An interstitial hydrogen atom in Ga1 In1 O3 (space group R-3) was studied in ML-DD-RSH-CAM (remark: further charges may be stable), where its (1+/0) donor level below the conduction band equals 0.25 eV.